# Machine-learning estimates for real and hypothetical materials (not simulated directly)

[ML-r²SCAN with HSE06 band edges] orthorhombic indium titanate (No. 62), antisite In on the Ti sublattice (InTi), in the growth regime where the defect forms most readily (remark: further charges may be stable): formation energy with the Fermi level at midgap = 2.07 eV
[ML-r²SCAN+U] Sr2TaCrO6 (I4/m): effective mass (holes) = 3.6 m0
[ML-r²SCAN+rVV10] Si₂₂.₁Al₆.₈Y₃.₆B₃.₂O₆₄.₄ glass (remark: a learned potential made the glass): energy of formation ΔEf = -3.05 eV/atom
[ML-r²SCAN+rVV10] orthorhombic barium nickel zirconium sulfide (Ba₂NiZrS₅) (No. 36) (remark: without LO-TO splitting): highest phonon wavenumber at q = 0 (without LO–TO splitting) = 363 cm^-1
[an ML model of the study of adsorption in HSE06+D4 (starting from r²SCAN's structures)] monoclinic hafnium nitride (Hf₁₀N₇) (No. 12), (151)-oriented surface: HSE06+D4 adsorption energy of hydrogen = -1.12 eV
[ML-r2SCAN meta-GGA] hexagonal aluminum (No. 194), dilute Au impurity: solution energy E_sol (elemental solute reference) = -0.35 eV
[ML-r2SCAN meta-GGA] a-SiO₂/a-HfO₂ (P oxide layer) (remark: a learned potential made the glass; this method failed a lab check; the HfO2 is largely crystalline): Vth shift = -0.478 V
[ML-r2SCAN meta-GGA] amorphous La57Si31Bi12 oxide (remark: a learned potential made the glass): static relative permittivity εr = 18.6
[ML-r2SCAN meta-GGA] monoclinic Bi₆MoO₉Cl₆(201) slab (No. 11): surface energy γ = 0.32 J m-2
[an ML model of a dielectric-dependent hybrid + spin-orbit coupling] interface of β-Al₁.₂₅In₀.₂₅Ga₀.₅O₃ with β-AlₓIn₁₋ₓGaO₃ (x = 0.75), pseudomorphic on β-Al₀.₂₅In₀.₂₅Ga₁.₅O₃(010) (remark: this method failed a lab check): hole barrier from β-Al₁.₂₅In₀.₂₅Ga₀.₅O₃ into β-Al₀.₇₅In₀.₂₅GaO₃ = -0.16 eV
[ML-HSE06 + spin-orbit coupling] interface of Al₀.₁₈₇₅Ga₀.₈₁₂₅As₀.₈₁₂₅Sb₀.₁₈₇₅ with InₓGa₁₋ₓP (x = 0.5625), pseudomorphic on GaAs(001) (remark: this method failed a lab check): hole barrier from Al₀.₁₈₇₅Ga₀.₈₁₂₅As₀.₈₁₂₅Sb₀.₁₈₇₅ into In₀.₅₆₂₅Ga₀.₄₃₇₅P = 0.66 eV
[ML-r²SCAN+rVV10] tetragonal MgZn₂Ag₃B₃Se₉ (No. 129): estimated energy gap = 1.34 eV
[ML-r2SCAN meta-GGA] tetragonal Li₃Mn₄Nb₃Sn₃Ge₃Rh₈(001) slab (No. 99): surface energy γ = 1.00 J m-2
[an ML model of a dielectric-dependent hybrid + spin-orbit coupling] interface of NaTaₓSb₁₋ₓO₃ (x = 0.25) with PbZrₓTi₁₋ₓO₃ (x = 0.5), pseudomorphic on KTaO₃(001) (remark: this method failed a lab check): electron barrier from NaTa₀.₂₅Sb₀.₇₅O₃ into PbZr₀.₅Ti₀.₅O₃ = 0.98 eV
[ML-HSE06 hybrid DFT] triclinic Sr₂AlBiB₂O₈ (No. 2): estimated energy gap = 4.96 eV
[ML-r²SCAN+rVV10 with HSE06 band edges] I4/m Ti₅Se₄(110)/P3̄m1 SrMg₂N₂(101̄1) interface, fit 3 (remark: this method failed a lab check): Schottky barrier to the conduction band = 1.35 eV